# Learned estimates of DFT results for possibly hypothetical materials (not simulated directly)

compound, symmetry, case, theory, remark, result
lanthanum, P6/mmm, dilute Cu solute, ML-r2SCAN, -, heat of solution from its element 0.36 eV
antimony, R3̄m, dilute Al solute, ML-r2SCAN+rVV10, -, heat of solution from its element 0.34 eV
Ag₂SiSSe₂, Cmc2₁, "S-on-Se antisite defect, under the most favorable growth conditions for the defect", ML-r2SCAN+rVV10 with HSE06 band edges, further charges may be stable, formation energy with Fermi level in mid gap -0.06 eV
"Fm-3m Xe(110) on P3221 SiO2(01-11), fit 2", -, -, ML-r2SCAN+rVV10 with HSE06 band edges, -, valence offset (film less substrate) 2.75 eV
Ag₂Zn₂SiO₅, Ibam, -, ML-r2SCAN, -, shear modulus 24.4 GPa
Cs₂NiV₂O₄F₆·2H₂O, P2₁/c, -, ML-r2SCAN+U, -, hole mass 9.7 m_e
YAl3C3, P63/mmc, Si on Al's site, ML-HSE06, further charges may be stable, transition level above valence band (+1/0) 0.67 eV
a-Al₂O₃ with a MnHf metal gate, -, -, ML-r2SCAN, a learned potential made the glass; this method failed a lab check, effective work function 3.62 eV